Surrogate-model predictions

{"formula": "GaN", "case": "defect pair of an Y-on-Ga substitution and a Be interstitial defect", "xc": "estimated HSE06", "binding energy of the complex (neutral defects, isolated defects minus complex) [eV]": 0.37}
{"formula": "monoclinic HfO2", "sg": "P21/c", "case": "Lu on Hf's site next to Te on O's site", "xc": "ML-HSE06", "binding energy of the complex (Lu_Hf (q = -1) + Te_O (q = +4) → (Lu_Hf-Te_O) (q = +3), isolated defects minus complex) [eV]": 1.41}
{"formula": "monoclinic ZrO2", "case": "defect pair of a Ba-on-Zr substitution and a C-on-O substitution", "xc": "ML-estimated HSE06", "binding energy of the complex (Ba_Zr (q = -2) + C_O (q = -2) → (Ba_Zr-C_O) (q = -4), isolated defects minus complex) [eV]": -1.47}
{"formula": "4H-SiC", "case": "defect pair of a Pd-on-C substitution and a F interstitial defect", "xc": "ML-estimated HSE06", "binding energy of the complex (Pd_C (q = 0) + F_i (q = +1) → (Pd_C-F_i) (q = +1), isolated defects minus complex) [eV]": 1.98}